Estimates, from a fitted model

compound | ML-estimated E_g [electron-volts]
LaN5C3 | 4.41
O2BaC2 | 3.70
Sr3Zr2O7 | 5.14
LiGeN | 2.20
K2CuZrS4 | 2.06
V1.96Yb0.04O5 | 2.15
Li2.5Sb0.5Se0.5 | 1.95
CaGe6N8 | 2.98
Eu0.1Lu0.9VO4 | 3.72
Na4SiTe4 | 2.24
Cu1.92S0.024N0.276O0.78 | 2.02
Cs2.8Tl1.2HgSe4HO0.5 | 1.62
BaTm2S4 | 2.87
Ta11(ScO6)5 | 0.82
Bi0.98Sb0.02TeCl | 0.71
CrTeBr | 1.00
CeV2AsO8 | 2.14
Cu2.07Zn0.212Yb0.848Zr0.86Sn0.1Se4 | 1.20
BaCoSF | 1.27
Sr0.9Ba0.1H2 | 3.70
In0.45Cd0.74Sb0.26Te0.55 | 0.69
TaPbS3 | 0.44
BaCsAsS3.46O0.54 | 2.84
Ga2N3P | 3.41